Machine-learning estimates, not calculations

P4/mmm TiAl(101) on C2/m NbAs2(10-1) by ML-estimated r²SCAN+rVV10 -> work of separation per unit area 2.39 J/m²
I4/mmm SrGa4(101) on I4/mmm Ca2ZnN2(001) by ML-estimated r²SCAN+rVV10 (remark: this method failed a lab check: work of separation) -> work of separation per unit area 1.2 J/m²
P63/mmc Zr(0001) on Pnma SrIn2O4(100) by ML-estimated r²SCAN+rVV10 (remark: this method failed a lab check: work of separation) -> work of separation per unit area 4.34 J/m²
P6/mmm TiB2(10-12) on P4/mmm MnPt(001) by ML-estimated r²SCAN+rVV10 -> work of separation per unit area 4.36 J/m²